Approximate values from a learned model for materials that may not exist.

When rhombohedral Si2Te3 (R-3m, #166) is calculated with ML-r²SCAN+rVV10, the modulus of elasticity in shear is 13.6 GPa.
We ran ML-r²SCAN on trigonal Nb5Zn2Sn9O3F45 (P3m1, #156) and found that its modulus of elasticity in shear is 12.7 GPa.
We ran ML-r²SCAN on SrY2Zn3 (P4/mmm) and found that its average linear thermal expansion coefficient at 300 K is 15.4 10⁻⁶/K.
When GaSb/In0.375Al0.625Sb on Si0.90625Sn0.09375(110) is calculated with ML-HSE06 with spin–orbit coupling (remark: this method failed a lab check), the valence band step from In0.375Al0.625Sb to GaSb is 0.16 eV.
We ran ML-r²SCAN+U+rVV10 on trigonal CdMnCl6 (P-31m, #162) and found that its m_e* is 6.0 m_0.
When K2Sr(CO3)2 (R-3m) is calculated with ML-r²SCAN, the effective mass of holes is 2.60 m_0.
When a-Sc2O3-MgO-SiO2-Ta2O5 (molar ratio 24.5:38.1:25.9:11.6) is calculated with an ML model of a learned potential, the specific mass is 4.34 g/cc.
When tetragonal CrZrSbO6 (P4_2nm, #102) is calculated with ML-HSE06, on the structure from r²SCAN+U, the electronic dielectric constant is 4.37.
When orthorhombic Ba7Sc7Ag9SeS21 (P2_12_12_1, #19) is calculated with ML-HSE, the electronic dielectric constant is 6.05.
We ran ML-DD-RSH-CAM on an In monovacancy (VIn) in orthorhombic InAlSe3 (Cmc2_1, #36) (remark: further charges may be stable) and found that its ε(+1/0) − E_v is 0.80 eV.
When a-S73Sb14As13 is calculated with ML-r²SCAN+D3 (remark: a learned potential made the glass), the formation energy E_f is -0.04 eV per atom.
We ran ML-r²SCAN on orthorhombic Mg3Sb3Ni2 (Immm, #71) and found that its predicted electronic band gap is 0.00 eV.